Predictions of a model fitted to DFT for real and hypothetical materials (not simulated directly).

β-Ga$_2$O$_3$(100) contacted by Ti$_3$Au by ML-DFT (r2SCAN) => γ$_{int}$ -3.31 J m⁻²
ordered Hf$_{0.5}$Ti$_{0.5}$O$_2$ (P2$_1$) by ML-DFT (r2SCAN) => optical dielectric constant calculated with r2SCAN 5.71
PrVO (R$\bar{3}$m) by ML-r²SCAN+rVV10 => modulus of rigidity 59 GPa
LaNiIn3 (Pnma), (100) surface by ML-DFT (r2SCAN) => work function φ 3.86 eV
Cu$_2$HgSiO$_4$ (Cm), point defect P$_{\mathrm{Si}}$ by ML-r²SCAN+rVV10 with HSE06 band edges (remark: further charges may be stable) => (0/+1) charge transition level above the VBM 1.40 eV
Cs$_4$K$_2$Li$_6$Hf$_2$TiO$_{12}$ (P2$_1$/c) by ML-hybrid DFT (HSE06) => estimated E$_g$ 5.28 eV
Ca0.5Pb0.5TiO3/Sr0.5Pb0.5HfO3 on SrGeO3(001) by an ML model of a dielectric-dependent hybrid + spin-orbit coupling (remark: this method failed a lab check) => conduction band offset E$_c$(Sr$_{0.5}$Pb$_{0.5}$HfO$_3$) − E$_c$(Ca$_{0.5}$Pb$_{0.5}$TiO$_3$) 1.10 eV
orthorhombic strontium stannate (010)/tetragonal Th$_2$N$_2$Te(101) interface by ML-r²SCAN+rVV10 (remark: this method failed a lab check) => work of separation per unit area 2.15 J m⁻²
CuTi$_3$V$_5$O$_{16}$ (P1) by ML-r²SCAN+U => estimated E$_g$ 0.33 eV
Ni2GaO2(RuO3) (Pbam) by ML-hybrid DFT (HSE06) => estimated E$_g$ 1.77 eV
monolayer ZrS3 on TaN(100) by ML-r²SCAN+rVV10 => energy per unit area to separate the interface into unrelaxed slabs 3.92 J m⁻²
YNiSn$_3$ (I4mm) by ML-r²SCAN+rVV10 => bulk modulus 82 GPa
Mg2Bi2SbRhO9 (P-4) by ML-hybrid DFT (HSE06) => estimated E$_g$ 2.98 eV
ordered Ba$_2$Zr$_3$Al$_{1.5}$Ga$_{4.5}$Pd$_7$ (Cmmm) by ML-DFT (r2SCAN) => modulus of rigidity 34.2 GPa
amorphous Zr61Te23Ti13Nb3 oxide by ML-r²SCAN+rVV10 (remark: a learned potential made the glass) => Young's modulus E 100 GPa
LaSc$_3$O$_6$ (Pc) by ML-DFT (r2SCAN) => heat of formation -3.81 eV per atom